These calculated values have been blurred a little, so none is exact

{"formula": "wurtzite GaN", "sg": "P63mc", "case": "substitutional Mg on the Ga site neighboring substitutional Li on the Ga site", "xc": "approximate HSE06 hybrid DFT", "binding energy of the complex (> 0 is attractive) for Li_Ga^2- + Mg_Ga^- ⇌ (Li_Ga-Mg_Ga)^3- [eV]": -1.11}
{"formula": "β-Si3N4", "case": "substitutional Mg on the Si site neighboring substitutional Mg on the Si site", "xc": "approximate HSE06 hybrid DFT", "remark": "the host may rearrange around Mg_Si–Mg_Si(+1); a lower state of Mg_Si–Mg_Si(+1) may be missing", "binding energy of the complex (> 0 is attractive) for Mg_Si^0 + Mg_Si^0 + h⁺ ⇌ (Mg_Si-Mg_Si)^+ [eV]": 2.12}
{"formula": "cubic Y2O3", "sg": "Ia-3", "case": "O vacancy defect neighboring substitutional N on the O site", "xc": "approximate HSE06 hybrid DFT", "remark": "N_O–v_O(+6) has rearranged away from the named sites; N_O–v_O(+6) may not be converged; N_O–v_O(+5) may not be converged", "transition level (6+/5+) above E_v [eV]": 0.66}
{"formula": "HfZrO4", "sg": "Pc", "case": "substitutional Mg on the Hf site neighboring substitutional Ga on the Hf site, alloy in an ordered configuration", "xc": "approximate HSE06 hybrid DFT", "remark": "the host may rearrange around Ga_Hf–Mg_Hf(-1)", "transition level (-/3-) above E_v [eV]": 1.11}
{"formula": "3C-GaP", "case": "substitutional Te on the P site neighboring substitutional Mg on the Ga site", "xc": "approximate HSE06 hybrid DFT", "binding energy of the complex (> 0 is attractive) for Fermi energy at the valence band edge [eV]": 0.7}
{"formula": "m-ZrO2", "case": "substitutional Hf on the Zr site neighboring substitutional Ge on the Zr site", "xc": "approximate HSE06 hybrid DFT", "transition level (0/2-) above E_v [eV]": 3.92}
{"formula": "zinc-blende GaAs", "case": "substitutional N on the As site neighboring an As antisite on the Ga site", "xc": "approximate HSE06 hybrid DFT", "binding energy of the complex (> 0 is attractive) for Fermi energy at the conduction band edge [eV]": 0.71}
{"formula": "BAs", "sg": "F-43m", "case": "Pd migration by the interstitial mechanism, zinc-blende, charge 0", "xc": "approximate r2SCAN meta-GGA", "migration barrier for 3D percolation [eV]": 0.73}
{"formula": "wurtzite AlN", "sg": "P63mc", "case": "substitutional Zn on the Al site neighboring substitutional Mg on the Al site", "xc": "approximate HSE06 hybrid DFT", "donor level (+/0) above E_v [eV]": 0.01}
{"formula": "2H-MoS2", "sg": "P63/mmc", "case": "S vacancy defect neighboring substitutional Nb on the Mo site", "xc": "approximate HSE06 hybrid DFT", "acceptor level (0/-) below E_c [eV]": 1.72}
{"formula": "LiTaO3", "sg": "R3c", "case": "migration of the Ga interstitial, rhombohedral, q = +3", "xc": "approximate r2SCAN meta-GGA", "ΔE_m for migration in the (0 0 1) plane [eV]": 2.31}
{"formula": "c-BN", "case": "B vacancy defect neighboring substitutional C on the B site", "xc": "approximate HSE06 hybrid DFT", "acceptor level (0/-) above E_v [eV]": 2.43}
{"formula": "fluorite CaF2", "case": "substitutional Y on the Ca site neighboring substitutional La on the Ca site", "xc": "approximate HSE06 hybrid DFT", "binding energy of the complex (> 0 is attractive) for Fermi energy at mid-gap [eV]": -0.5}
{"formula": "beta-Ga2O3", "sg": "C2/m", "case": "substitutional Li on the Ga site neighboring substitutional Li on the Ga site", "xc": "approximate HSE06 hybrid DFT", "remark": "the host may rearrange around Li_Ga–Li_Ga(+2)", "binding energy of the complex (> 0 is attractive) for Li_Ga^+ + Li_Ga^+ ⇌ (Li_Ga-Li_Ga)^2+ [eV]": 1.59}
{"formula": "YF3", "sg": "Pnma", "case": "migration of the Fe interstitial, orthorhombic, q = 0, unpaired electrons: 2", "xc": "approximate r2SCAN meta-GGA", "remark": "The lowest form's or the saddle's largest moves, in the smaller cell and then in HSE06, add up to over 0.8 Å, so HSE06's value is less sure", "[0 1 0] migration barrier [eV]": 0.04}
{"formula": "hafnon (HfSiO4)", "case": "Si antisite on the Hf site neighboring substitutional B on the Si site", "xc": "approximate HSE06 hybrid DFT", "binding energy of the complex (> 0 is attractive) for neutral defects [eV]": 1.44}
{"formula": "C", "sg": "Fd-3m", "case": "Si on C's site next to interstitial C", "xc": "approximate HSE06 hybrid DFT", "binding energy of the complex (> 0 is attractive) for Si_C^0 + C_i^+ ⇌ (Si_C-C_i)^+ [eV]": 1.1}
{"formula": "alpha-quartz SiO2", "sg": "P3221", "case": "Ga on Si's site next to interstitial Li", "xc": "approximate HSE06 hybrid DFT", "remark": "Ga_Si–Li_i can rearrange into a lower defect", "binding energy of the complex (> 0 is attractive) for Ga_Si^- + Li_i^+ ⇌ (Ga_Si-Li_i)^0 [eV]": 1.17}
{"formula": "wurtzite BeO", "sg": "P63mc", "case": "F on O's site next to a vacancy of O", "xc": "approximate HSE06 hybrid DFT", "binding energy of the complex (> 0 is attractive) for F_O^0 + Vac_O^0 ⇌ (F_O-Vac_O)^0 [eV]": 1.2}
{"formula": "ZnSe", "sg": "F-43m", "case": "migration of the Ca interstitial, zinc-blende, q = +2", "xc": "approximate HSE06 hybrid DFT", "migration barrier for 3D percolation [eV]": 1.08}
{"formula": "diamond cubic Si", "case": "Al-vacancy complex", "xc": "approximate HSE06 hybrid DFT", "binding energy of the complex (> 0 is attractive) for Al_Si^- + Vac_Si^- ⇌ (Al_Si-Vac_Si)^2- [eV]": 0.52}
{"formula": "monoclinic HfO2", "sg": "P21/c", "case": "Ba on Hf's site next to interstitial F", "xc": "approximate HSE06 hybrid DFT", "remark": "Ba_Hf–F_i can rearrange into a lower defect; the host may rearrange around Ba_Hf(0); F_i can rearrange into a lower defect", "binding energy of the complex (> 0 is attractive) for Ba_Hf^0 + F_i^- ⇌ (Ba_Hf-F_i)^- [eV]": 1.62}
{"formula": "4H-SiC", "sg": "P63mc", "case": "B on Si's site next to interstitial C", "xc": "approximate HSE06 hybrid DFT", "binding energy of the complex (> 0 is attractive) for B_Si^- + C_i^0 ⇌ (B_Si-C_i)^- [eV]": 2.09}
{"formula": "CoSi2", "sg": "Fm-3m", "case": "diffusion of the Ta_Co-Vac_Co complex, fluorite-type", "xc": "approximate r2SCAN meta-GGA", "migration barrier for 3D percolation [eV]": 2.61}
{"formula": "MgO", "sg": "Fm-3m", "case": "H migration by the interstitial mechanism, rock-salt, charge -1", "xc": "approximate r2SCAN meta-GGA", "migration barrier for 3D percolation [eV]": 0.72}
{"formula": "InP", "sg": "F-43m", "case": "migration of the W interstitial, zinc-blende, q = +1, unpaired electrons: 1", "xc": "approximate HSE06 hybrid DFT", "remark": "The search reached its limit of time before it had tried every likely hop, so a lower path is likelier than usual; If the spin changes on the way, to 3 unpaired electrons, the barrier in r2SCAN could be as low as 0.95 eV; If the spin changes on the way, to 3 unpaired electrons, the barrier in HSE06 could be as low as 0.78 eV", "migration barrier for 3D percolation [eV]": 0.87}
{"formula": "theta-Al2O3", "sg": "C2/m", "case": "Al vacancy defect neighboring substitutional Mg on the Al site", "xc": "approximate HSE06 hybrid DFT", "remark": "Mg_Al–v_Al(-3) may not be converged; Mg_Al–v_Al can rearrange into a lower defect", "binding energy of the complex (> 0 is attractive) for Mg_Al^- + Vac_Al^2- ⇌ (Mg_Al-Vac_Al)^3- [eV]": -0.54}
{"formula": "rutile (TiO2)", "case": "H at an interstitial site neighboring an O vacancy defect", "xc": "approximate HSE06 hybrid DFT", "remark": "sensitive to the host's soft mode; v_O–H_i(+3) may not be converged", "binding energy of the complex (> 0 is attractive) for Vac_O^2+ + H_i^+ ⇌ (Vac_O-H_i)^3+ [eV]": 0.24}
{"formula": "wurtzite ZnO", "case": "substitutional S on the O site neighboring substitutional Na on the Zn site", "xc": "approximate HSE06 hybrid DFT", "remark": "a level of Na_Zn may be missing", "binding energy of the complex (> 0 is attractive) for Na_Zn^- + S_O^0 ⇌ (Na_Zn-S_O)^- [eV]": -0.2}
{"formula": "bixbyite In2O3", "case": "H at an interstitial site neighboring substitutional Ti on the In site", "xc": "approximate HSE06 hybrid DFT", "binding energy of the complex (> 0 is attractive) for neutral defects [eV]": 0.35}
{"formula": "rhombohedral LaAlO3", "sg": "R-3c", "case": "substitutional Si on the Al site neighboring substitutional N on the O site", "xc": "approximate HSE06 hybrid DFT", "binding energy of the complex (> 0 is attractive) for N_O^- + Si_Al^+ ⇌ (N_O-Si_Al)^0 [eV]": 0.79}
{"formula": "Ge", "sg": "Fd-3m", "case": "migration of the Co interstitial, diamond-cubic, q = +1, unpaired electrons: 2", "xc": "approximate r2SCAN meta-GGA", "remark": "The search reached its limit of time before it had tried every likely hop, so a lower path is likelier than usual", "migration barrier for 3D percolation [eV]": 0.31}